Estimated by a model fitted to DFT

At the surrogate r2SCAN+rVV10 level, a Ti2InN(0001) [P6_3/mmc]/TbMg(100) [Pm-3m] junction shows a work of interfacial separation of 3.2 J m⁻².
According to surrogate r2SCAN+rVV10, a ZrRu(110) [Pm-3m]/Rh(110) [Fm-3m] junction has a work of interfacial separation of 5 J m⁻².
According to surrogate r2SCAN+rVV10, I-42m Cu2CdGeSe4(001) on Cmcm Sr3Sn2O7(100) has a work of interfacial separation of 0.7 J m⁻².
At the surrogate r2SCAN+rVV10 level, Pm-3m UO3(100) on F-43m TiPtGe(110) shows a work of interfacial separation of 2.2 J m⁻².
At the surrogate r2SCAN+rVV10 level, R-3m B13C2(01-12) on Pm-3m ThRh3(111) shows a work of interfacial separation of 4.4 J m⁻².
According to surrogate r2SCAN+rVV10, Cmc21 BaZnF4(010) on P4mm BaTiO3(110) has a work of interfacial separation of 1 J m⁻².
According to surrogate r2SCAN+rVV10, a ZnS(100) [F-43m]/SbI3(10-11) [R-3] junction has a work of interfacial separation of 0.4 J m⁻².
At the surrogate r2SCAN+rVV10 level, Sn(100) in contact with Sc2Si2O7(110) (thortveitite structure) (remark: this method failed a lab check: a work of adhesion's change between two substrates) shows a work of separation (WoS) of 0.4 J m⁻².
According to surrogate r2SCAN+rVV10, a DyH2(111) [Fm-3m]/PtS2(0001) [P-3m1] junction (remark: this method failed a lab check: work of separation) has a work of interfacial separation of 1.9 J m⁻².
At the surrogate r2SCAN+rVV10 level, a Cr3Si(100) [Pm-3n]/RuO2(100) [P4_2/mnm] junction shows a work of interfacial separation of 4.4 J m⁻².
According to surrogate r2SCAN+rVV10, Cmcm CrB(111) on P4/mmm TiAlN2(110) [rock salt (100)] has a work of interfacial separation of 2.2 J m⁻².
According to surrogate r2SCAN+rVV10, a HfTe3(001) [P2_1/m]/SrTiO3(100) [Pm-3m] junction (remark: this method failed a lab check: work of separation) has a work of interfacial separation of 0.5 J m⁻².
At the surrogate r2SCAN+rVV10 level, a HfIr3(111) [Pm-3m]/LaRh(010) [Cmcm] junction shows a work of interfacial separation of 3 J m⁻².
According to surrogate r2SCAN+rVV10, a RbLaO2(10-14) [R-3m]/LaLuO3(100) [Pnma] junction has a work of interfacial separation of 0.9 J m⁻².
At the surrogate r2SCAN+rVV10 level, a VH2(111) [Fm-3m]/TiGe2(001) [Fddd] junction shows a work of interfacial separation of 2.4 J m⁻².
At the surrogate r2SCAN+rVV10 level, a RuO2(100) [P4_2/mnm]/GaO2H(100) [Pnma] junction (remark: this method failed a lab check: work of separation) shows a work of interfacial separation of 2.1 J m⁻².
At the surrogate r2SCAN+rVV10 level, a TiRu(100) [Pm-3m]/MoTe2(001) [P2_1/m] junction shows a work of interfacial separation of 2.1 J m⁻².
According to surrogate r2SCAN+rVV10, a Cu(111) [Fm-3m]/CaCl2(110) [Pnnm] junction (remark: this method failed a lab check: work of separation) has a work of interfacial separation of 0.4 J m⁻².
According to surrogate r2SCAN+rVV10, a NbRu(101) [P4/mmm]/W2C(111) [Pbcn] junction has a work of interfacial separation of 4.7 J m⁻².
According to surrogate r2SCAN+rVV10, a Ba3GeO(010) [Pnma]/CaCN2(01-12) [R-3m] junction has a work of interfacial separation of 0.7 J m⁻².
According to surrogate r2SCAN+rVV10, a TaNi3(001) [Pmmn]/ZrH2(112) [I4/mmm] junction has a work of interfacial separation of 3.4 J m⁻².
According to surrogate r2SCAN+rVV10, a Ta3B2(110) [P4/mbm]/TiO2(110) [P4_2/mnm] junction (remark: this method failed a lab check: work of separation) has a work of interfacial separation of 2.9 J m⁻².
According to surrogate r2SCAN+rVV10, Ti(0001) in contact with Si-ended Mo5Si3(110) (W5Si3 structure) (remark: this method has passed no lab check, and failed one on pairs that react) has a work of separation (WoS) of 4.6 J m⁻².
According to surrogate r2SCAN+rVV10, Fm-3m Co2MnAl(110) on Pnma SrRuO3(100) has a work of interfacial separation of 3.1 J m⁻².
According to surrogate r2SCAN+rVV10, a HfIr3(100) [Pm-3m]/MoO2(010) [P2_1/c] junction has a work of interfacial separation of 3 J m⁻².
According to surrogate r2SCAN+rVV10, Pd(001) in contact with Y-ended YB2(11−21) (aluminium diboride structure) (remark: this method has passed no lab check, and failed one on pairs that react) has a work of separation (WoS) of 3.7 J m⁻².
According to surrogate r2SCAN+rVV10, a TiSb2(110) [I4/mcm]/V3Sb(100) [Pm-3n] junction has a work of interfacial separation of 2.7 J m⁻².
According to surrogate r2SCAN+rVV10, Li(110) in contact with MoN(0001) (δ-MoN structure) (remark: this method has passed no lab check, and failed one on pairs that react) has a work of separation (WoS) of 3.3 J m⁻².
According to surrogate r2SCAN+rVV10, I41md TaAs(001) on P3121 GeO2(10-11) (remark: this method failed a lab check: work of separation) has a work of interfacial separation of 3.5 J m⁻².
At the surrogate r2SCAN+rVV10 level, Cmcm YSi(010) on P42/mnm IrO2(101) shows a work of interfacial separation of 3.2 J m⁻².
At the surrogate r2SCAN+rVV10 level, a VNi3(001) [I4/mmm]/W2B(001) [I4/mcm] junction shows a work of interfacial separation of 6.5 J m⁻².
At the surrogate r2SCAN+rVV10 level, Co(0001) in contact with SnO(001) (litharge structure) (remark: this method failed a lab check: a work of adhesion's change between two substrates) shows a work of separation (WoS) of 1.8 J m⁻².